Estimated by a model fitted to DFT

ML-estimated HSE06 gives the rhenium-magnesium pair (Re_Hf–Mg_Hf) in o-HfO2 (Pca21, no. 29) a pairing energy for (Mg_Hf–Re_Hf)^{7-} from Mg_Hf^{2-} + Re_Hf^{5-} (energy cost of separating the pair) of -1.27 eV.